Values estimated by a neural network (not first-principles results).

- amorphous Ge41Te59: ML-r²SCAN+D3 (remark: a learned potential made the glass) formation energy 0.05 eV/atom
- Fe2TlMgCl11 (P-3, No. 147): ML-HSE06 predicted band gap 2.99 eV
- PdNbAs (Pnma, No. 62): ML-HSE06 predicted band gap 0.00 eV
- CaLa2SnO (P4/mmm): ML-r²SCAN+rVV10 shear modulus 39.2 GPa